Approximate values from a learned model for possibly hypothetical materials (not simulated directly):

| crystal | space group | system | method | remark | result |
|---|---|---|---|---|---|
| Ca2LaGa2ZrSi2BiO14 | C2, #5 | - | ML-DFT-HSE06 | - | predicted band gap 5.14 eV |
| MnSb2S4 | P43212, #96 | (110)-oriented surface, from the bulk band edges | ML-r²SCAN+U | - | ionisation energy 5.33 eV |
| monolayer MoSi2N4 on Ga(010) | - | - | ML-r²SCAN+rVV10 with HSE06 band edges | this method failed a lab check | Schottky barrier to the conduction band 0.79 eV |
| CsNa2Sb2F7 | I4/mmm | - | ML-DFT-HSE06 | - | predicted band gap 1.45 eV |
| cubic AlAs (111)B covered by defect chalcopyrite ZnIn2Se4 (001), fit 3 | - | - | ML-r²SCAN+rVV10 with HSE06 band edges | - | valence band offset of the film with respect to the substrate -0.58 eV |
| Lu0.8Y0.2O1.5 in contact with single-layer MoS2 | - | - | ML-r²SCAN with hybrid band edges | a learned potential made the glass; this method failed a lab check | conduction band offset (insulator relative to the semiconductor) 3.28 eV |
| Cd2TeO5 | Cmcm, #63 | (110)-oriented surface | ML-r²SCAN+rVV10 | - | surface energy per unit area 0.81 J m-2 |
| Fe5Hf | F-43m, #216 | Hf_i diffusion, path: the easiest | ML-r²SCAN on a learned potential's paths | - | diffusion energy barrier 1.03 eV |
| Nb3O7F | Cm, #8 | - | ML-DFT-HSE06 | - | ε∞ 4.58 |
| AgCd2GaS4 | I-42m | Ag vacancy | ML-r²SCAN with HSE06 band edges | further charges may be stable | acceptor ionization energy (0/-) 0.20 eV |
| P63/mmc Ti(0001) on P-42m AgIn5Se8(001) | - | - | ML-r²SCAN+rVV10 with HSE06 band edges | this method failed a lab check | Schottky barrier to the conduction band 0.66 eV |
| bismuth sesquioxide | Cc, #9 | (11-1)-oriented surface | ML-DFT-r2SCAN | - | ionisation energy 5.11 eV |
| a-Te71Se26P3 | - | - | ML-r²SCAN+rVV10 | a learned potential made the glass | mass density ρm 5.37 g/cc |
| WMgHo2O6 | I4/m, #87 | - | ML-DFT-r2SCAN | - | effective mass of electrons 4.3 m0 |
| a-La2O3-WO3-SiO2 (molar ratio 24.2:38.5:37.3) | - | - | ML-r²SCAN+rVV10 | a learned potential made the glass | modulus of elasticity 55 GPa |
| As2Se2O | C2/m, #12 | (001)-oriented surface, from the bulk band edges | ML-r²SCAN+rVV10 | - | ionisation energy 5.23 eV |
| Ti2MnNiNa2O8 | C2/m, #12 | - | ML-DFT-HSE06 | - | predicted band gap 3.02 eV |
| Hf2N2Se | I4/mmm | - | ML-DFT-HSE06 | - | ε∞ 7.51 |
| a-Se92Na8 | - | - | ML-r²SCAN+rVV10 | a learned potential made the glass | E_form 0.02 eV/atom |
| Ba (110)/Sr-ended SrZrO3 (010) (orthorhombic perovskite structure) interface | - | - | ML-r²SCAN+rVV10 with HSE06 band edges | - | Schottky barrier to the conduction band 0.65 eV |
| ReCs2ClF5 | I4mm, #107 | (105)-oriented surface, from the bulk band edges | ML-DFT-r2SCAN | - | ionisation energy 5.22 eV |
| Ga2EuGe2 | Pnma, #62 | - | ML-DFT-r2SCAN | - | E_f -0.47 eV/atom |
| SnZr2Ca4Sr8Te18 | C2, #5 | - | ML-DFT-r2SCAN | - | bulk elastic modulus 31.7 GPa |
| interface of In0.4375Ga0.5625As0.4375Sb0.5625 with In0.0625Al0.9375As0.25P0.75 on a (110) In0.75Ga0.25P substrate | - | - | ML-HSE06 with spin–orbit coupling | this method failed a lab check | valence band offset of the first layer with respect to the second layer 1.46 eV |